Surrogate-model predictions

tin oxide SnO₂ [P4₂/mnm], interstitial manganese diffusion, rutile, charge state +1; ML-predicted DFT-r2SCAN; migration barrier: 0.45 eV